Estimated by a model fitted to DFT

estimated HSE run on monoclinic HfO2 (P21/c, No. 14), B_Hf–N_i center finished: binding energy (positive if they attract) (B_Hf(-1) + N_i(+2) → B_Hf–N_i(+1)) = 2.75 eV
ML-HSE run on 4H-SiC (P63mc, No. 186), Ag_C–Ge_C center (remark: shallow levels aren't counted) finished: transition level above valence band (-2/-3) = 2.83 eV
ML-HSE run on monoclinic ZrO2, Sn_Zr–N_i center finished: binding energy (positive if they attract) (Sn_Zr(0) + N_i(+1) → Sn_Zr–N_i(+1)) = 0.31 eV
ML-estimated HSE run on GaN, C_Ga–C_i center (remark: shallow levels aren't counted) finished: transition level above valence band (+2/+1) = 1.22 eV